Estimated by a model fitted to DFT

crystal	theory	remark	W_sep [J m⁻²]
PtGe(101) (Pnma)/GeTe(111) (Fm3̄m) junction	surrogate r²SCAN+rVV10	this method failed a lab check: work of separation	1.33